Machine-learning estimates, not calculations

β-N4Si3, vanadium hopping between interstitial positions, q = +1; ML-predicted r2SCAN; migration barrier: 0.63 eV
β-Ga2O3 [C2/m], vacancy left by a missing Ga atom directly beside the V_Ga defect; surrogate HSE06; reaction energy gain for v_Ga(-3) + v_Ga(-3) → v_Ga–v_Ga(-6): -1.83 eV
wurtzite AlN, complex of Ga at a N site and Nb on the Al site; ML-HSE06 (remark: shallow levels aren't counted); transition level above valence band (+4/+3): 0.76 eV
hafnium oxide (HfO2) [P21/c], vanadium diffusing interstitially, monoclinic, +2 charge state; surrogate r²SCAN; migration barrier: 2.89 eV
4H-SiC [P63mc], O interstitial and the Ti-on-C substitution on neighbouring sites; surrogate HSE06; binding energy (positive if they attract) (Ti_C(+1) + O_i(0) → Ti_C–O_i(+1)): 1.57 eV
bulk 2H-MoS2, empty Mo lattice site adjacent to Be occupying one Mo site; estimated HSE06; binding energy of the complex formed via Be_Mo(0) + v_Mo(0) → Be_Mo–v_Mo(0): 1.84 eV
GeO2 [P42/mnm], interstitial As with charge +5, rutile; surrogate r2SCAN; rate-limiting migration barrier: 1.34 eV
θ-Al2O3 [C2/m], Mn on Al's site next to a vacancy of Al; estimated HSE06; equilibrium binding energy at mid-gap: 0.18 eV
AlAs [F-43m], Ar migration by the interstitial mechanism, zinc-blende, charge 0; ML-HSE06; migration enthalpy: 1.17 eV
InGaZnO4 [P2/m], In_O-Be_i pair, an ordered alloy; ML-predicted HSE06; binding energy (attraction positive) for In_O(+5) + Be_i(+2) → In_O–Be_i(+7): -2.21 eV
ZnTe [F-43m], Nb_Zn-S_Te pair; ML-estimated HSE06; charge-conserving binding energy for Nb_Zn(0) + S_Te(0) → Nb_Zn–S_Te(0): 0.3 eV
rutile SnO2, Ag on Sn's site next to a vacancy of O; ML-predicted HSE06; Fermi-level-dependent binding energy at mid-gap: 2.9 eV